orthorhombic Lu2Y3Ge5 (space group No. 63), germanium–yttrium anti-site defect pair, charge: 0 by ML-r²SCAN => formation energy of a pair of neighbouring anti-site defects 3.95 eV